Properties predicted by machine learning.

According to ML-DFT-r2SCAN, Li$_3$La$_6$ZnAs$_3$S$_{16}$ (R3c) (temperature: 300) has a directionally averaged lattice thermal conductivity κ$_l$ at 300 K for a monoisotopic composition (Peierls–Boltzmann equation, r2SCAN) of 0.79 W/(m K). According to ML-DFT-r2SCAN, MgY$_2$O$_4$ (Imma) has a directionally averaged lattice thermal conductivity κ$_l$ at 300 K for a monoisotopic composition (Peierls–Boltzmann equation, r2SCAN) of 10.5 W/(m K). According to ML-DFT-r2SCAN, LaAgTe$_2$ (P$\bar{4}$2$_1$m) has a directionally averaged lattice thermal conductivity κ$_l$ at 300 K for a monoisotopic composition (Peierls–Boltzmann equation, r2SCAN) of 0.87 W/(m K). According to ML-DFT-r2SCAN, Ca2TiSiN4 (Pmc21) has a directionally averaged lattice thermal conductivity κ$_l$ at 300 K for a monoisotopic composition (Peierls–Boltzmann equation, r2SCAN) of 8.6 W/(m K).